ML estimates for possibly hypothetical materials:

Q: What does ML-r²SCAN+rVV10 give for monoclinic Cd3Cl8Li2 (space group #12)?
A: The effective mass (holes) is 2.9 mₑ.

Task: estimate the ML-r²SCAN+U result for HfCa3O8 (space group P1).
Answer: K0 114 GPa

Q: What does ML-r²SCAN+rVV10 with HSE06 band edges give for TiN(100)/YScO3(100) (remark: this method failed a lab check)?
A: The n-type Schottky barrier is 2.0 eV.

Q: What does ML-r2SCAN give for orthorhombic Lu2O5Pt (space group #63)?
A: The isotropic average of the lattice thermal conductivity tensor at room temperature without isotopic disorder (phonon Boltzmann equation, r2SCAN meta-GGA) is 13 W/mK.